A fitted model's guesses for known or invented materials (not simulated directly):

ML-r²SCAN with HSE06 band edges gives a Cl_O center in LiLaMo₃O₈ (space group #156) (growth conditions giving the lowest defect formation energy) (remark: further charges may be stable) a formation energy with Fermi level in mid gap of 1.33 eV.
ML-r²SCAN with HSE06 band edges predicts that a V_Te center in Y₂Na₂O₂TeSe (space group #99) (growth conditions giving the lowest defect formation energy) (remark: further charges may be stable) has a formation energy with Fermi level in mid gap of -0.09 eV.
ML-r²SCAN with HSE06 band edges gives a Zr_La center in lanthanum oxyselenide (space group #164) (growth conditions giving the lowest defect formation energy) (remark: further charges may be stable) a formation energy with Fermi level in mid gap of -0.02 eV.
ML-r²SCAN with HSE06 band edges gives Cl on O's site in InGaO3 (space group R-3) (in the growth that favours it most) (remark: further charges may be stable) a formation energy with Fermi level in mid gap of 0.78 eV.
ML-r²SCAN with HSE06 band edges predicts that a Br_Se center in Ag₂ZnSiSe₄ (space group #82) (growth conditions giving the lowest defect formation energy) (remark: further charges may be stable) has a formation energy with Fermi level in mid gap of 0.91 eV.
an ML model of the study of a defect (r²SCAN, against HSE06's band edges, with one trapped carrier's self-interaction removed) gives a Sc_Mo center in Ba₃MoO₆ (space group #99) (remark: further charges may be stable) a defect's formation energy in mid-gap, under the growth that favours it of 1.28 eV.
an ML model of the study of a defect (r²SCAN, against HSE06's band edges) predicts that a Pᵢ center in lutetium orthoniobate (space group #15) (remark: further charges may be stable) has a defect's formation energy in mid-gap, under the growth that favours it of 2.18 eV.
an ML model of the study of a defect (r²SCAN+rVV10, against HSE06's band edges) predicts that interstitial H in As4S4 (space group P21/c) (remark: further charges may be stable) has a defect's formation energy in mid-gap, under the growth that favours it of 1.54 eV.
an ML model of the study of a defect (r²SCAN, against HSE06's band edges) predicts that a Fᵢ center in Al₂Si₂O₇ (space group #15) (remark: further charges may be stable) has a defect's formation energy in mid-gap, under the growth that favours it of 1.39 eV.
ML-r²SCAN+rVV10 with HSE06 band edges gives Te vacancy in Ag2MgGeTe4 (space group I-42m) (in the growth that favours it most) (remark: further charges may be stable) a formation energy with Fermi level in mid gap of 1.82 eV.
an ML model of the study of a defect (r²SCAN, against HSE06's band edges) predicts that an Agᵢ center in Ti₇GeO₁₆ (space group #7) (remark: further charges may be stable) has a defect's formation energy in mid-gap, under the growth that favours it of 4.00 eV.
ML-r²SCAN with HSE06 band edges gives a Na_Zn center in ZnSiAsP (space group #9) (growth conditions giving the lowest defect formation energy) (remark: further charges may be stable) a formation energy with Fermi level in mid gap of 1.35 eV.